Estimates, from a fitted model

For each compound: ML-estimated enthalpy of formation [eV/atom]; ML-estimated thermal conductivity [W m⁻¹ K⁻¹]; ML-estimated Debye temperature [K]; ML-estimated bulk modulus [GPa]
Si3Te4: -0.14, 2.03, 160, 17.6
Na2SnBr3I3: -1.03, 0.52, 120, 12.1
I2O7: -0.14, 5.6, 270, 28.2
BrH4ClO4: -0.32, 1.00, 210, 12.0
TbCe: -0.06, 8.8, 140, 29.1
EuMg3H12Br6O7: -1.54, 1.67, 240, 23.4
HBr3: -0.14, 0.90, 120, 7.5
NdCo2Pd2RhO7: -1.55, 3.53, 360, 172
CsReS4: -0.72, 1.48, 140, 13.3
BaMgH4: -0.48, 3.55, 370, 37.3
Ag2GaMnMo3: 0.01, 11.1, 300, 162
Li4P2S7: -0.96, 2.22, 310, 25.1
Fe3PdBr9Cl2: -0.70, 1.27, 140, 14.4
MoI6: -0.17, 0.90, 110, 11.2
Y0.06BaCe0.94O2.975: -3.53, 2.90, 370, 108
YTeOF7: -2.86, 1.38, 270, 28.8
rhombohedral LiBrO3 (R3m, #160): -0.73, 1.45, 320, 29.4
Ca10Ge6C: -0.61, 1.45, 320, 49.3
CsBrCl2: -1.27, 0.481, 110, 9.0
TbSeBr: -2.14, 1.76, 180, 27.6
Ca5Co2: -0.01, 1.73, 230, 26.7
Rb2ZnH4: -0.31, 1.41, 220, 13.8
HfAl0.55Zn2.45: -0.35, 29.4, 320, 108
Zn0.98Cu0.02WO4: -2.11, 3.04, 370, 161